About these data: all values are estimated by a machine-learned model of the named method and are neither calculated nor measured. Some random noise has been added.

ML-r2SCAN+rVV10 puts the work of separation for the V(110)/spinel-structured MgAl2O4(001) stack with 7.7e14 atoms/cm² of sulfur between the layers (remark: this method failed a lab check: a work of adhesion's change between two substrates) at about 0.4 J m-2.
The work of adhesion (energy per area to part the interface into relaxed surfaces, leaving the impurity where the energy is lower) that ML-r2SCAN+rVV10 assigns to rutile-structured OsO2(110) covered first with sulfur at 2/3 monolayer coverage and then with Au(001) (remark: this method has passed no lab check, and failed one on pairs that react) is about 1.4 J m-2.
According to ML-r2SCAN+rVV10, the work of separation for W-terminated tungsten carbide-structured WC(0001) covered first with silicon at an areal density of 5.7 nm^-2 and then with Os(0001) (remark: this method has passed no lab check, and failed one on pairs that react) equals 3.6 J m-2.
In the ML-r²SCAN description of Au(111) on rock salt-structured KCl(001) with 1.4e15 boron atoms per square centimetre between them (remark: not checked against measurements), the relaxed separation work (lower of the values for leaving the impurity on the film or on the substrate) is 0.1 J m-2.
The relaxed adhesion energy (work per area to split the interface, minimized over which surface keeps the impurity) that ML-r2SCAN+rVV10 assigns to Au(001) deposited over fluorine at 0.90 monolayer coverage on rutile-structured IrO2(100) (remark: this method has passed no lab check, and failed one on pairs that react) is 2.58 J m-2.
In ML-r2SCAN+rVV10, the relaxed separation work (lower of the values for leaving the impurity on the film or on the substrate) associated with Al-terminated γ-LiAlO2-structured LiAlO2(101) covered first with hydrogen impurities at 4.8e14 cm⁻² and then with Fe(110) (remark: this method failed a lab check: a work of adhesion's change between two substrates) is 1.4 J m-2.
Entry for the interface between Ba(110) and tungsten carbide-structured MoC(10-10) containing oxygen at a dose of 1.1e15 cm^-2 (remark: this method has passed no lab check, and failed one on pairs that react): ML-r2SCAN+rVV10 relaxed separation work = 1.04 J m-2.
Based on ML-r2SCAN+rVV10, the work of adhesion (energy per area to part the interface into relaxed surfaces, leaving the impurity where the energy is lower) for Pt(111)/rutile-structured SnO2(101) with 6.4 atoms of carbon per square nanometre between film and substrate (remark: this method failed a lab check: a work of adhesion's change between two substrates) is estimated at 1.95 J m-2.
For Sn(100) on Co-terminated FeSi-structured CoSi(111) with 1.4e15 chlorine atoms per square centimetre trapped beneath the film (remark: this method has passed no lab check, and failed one on pairs that react), the ML-r2SCAN+rVV10 relaxed separation energy per unit area is about 1.12 J m-2.
The relaxed separation work for B-type pentoxide-structured Nb2O5(111) covered first with fluorine at an areal density of 9.9 nm^-2 and then with TiN(001) (remark: not checked against measurements), according to ML-r²SCAN, is 0.4 J m-2.
The value we adopt for the ML-r2SCAN+rVV10 work of adhesion (energy per area to part the interface into relaxed surfaces, leaving the impurity where the energy is lower) of the Bi(0001)/ζ-Fe2N-structured Mo2C(111) junction incorporating 5.4 atoms/nm² of carbon (remark: this method has passed no lab check, and failed one on pairs that react) is 1.3 J m-2.
Checked the ML-r²SCAN work of separation (relaxed, with the impurity staying on whichever surface gives the lower energy) for a film of In(101) on rock salt-structured HfN(001) with chlorine at 13.4 atoms per nm² at the interface (remark: not checked against measurements) and got 0.75 J m-2.
Result for Ir(001) in contact with wurtzite-structured ZnO(10-10) across an interface containing an amount of carbon equivalent to 0.86 ML (remark: this method failed a lab check: a work of adhesion's change between two substrates), ML-r2SCAN+rVV10 level, relaxed interfacial work of separation: 1.9 J m-2.
The predicted work of separation after relaxation for Ag(111) deposited over 5.4 oxygen atoms per square nanometre on Ta-terminated TaN(0001) (ε-TaN type) (remark: not checked against measurements), using ML-r²SCAN, is about 0.96 J m-2.
We consider the Be(0001)/rock salt-structured KBr(110) boundary decorated with boron at 0.23 monolayer coverage (remark: this method failed a lab check: a work of adhesion's change between two substrates), for which the ML-r2SCAN+rVV10 relaxed film-substrate work of separation is 0.4 J m-2.
